Estimates for ideal, clean interfaces

| formula | functional | remark | ideal work of separation (W_sep) [J m⁻²] |
|---|---|---|---|
| SrTiN₂(001) (P4/nmm)/CaGa₂As₂(101̄4) (R3̄m) interface | surrogate r2SCAN+rVV10 | - | 1.08 |
| Fm-3m ZrN(100) on P4/nmm TmOI(001) | surrogate r2SCAN+rVV10 | this method failed a lab check: work of separation | 0.81 |
| Nb₃S₄(112̄0) (P6₃/m)/BaSe(100) (Fm3̄m) interface | surrogate r2SCAN+rVV10 | this method failed a lab check: work of separation | 0.44 |
| LaRhO₃(100) (Pnma)/CsPbCl₃(110) (Pm3̄m) interface | surrogate r2SCAN+rVV10 | - | 1.09 |